Estimates for ideal, clean interfaces

compound; theory; remark; work of separation W_sep [J/m^2]
cubic CdSe(111)A/rhombohedral Cr2O3(0001) junction; ML-estimated r2SCAN+rVV10; -; 0.79
cubic ScRh3(100)/cubic InSb(110) junction; ML-estimated r2SCAN+rVV10; this method failed a lab check: work of separation; 2.73
tetragonal V3S(110)/hexagonal TaB2(10-11) junction; ML-estimated r2SCAN+rVV10; -; 3.3
cubic YZn(100)/cubic Ta(100) junction; ML-estimated r2SCAN+rVV10; -; 3.49